ML estimates for materials that may not exist (not simulated directly).

- Ti5Si3 contact to β-Ga2O3(100): ML-r²SCAN interfacial energy per unit area (γ_int) -1.6 J/m²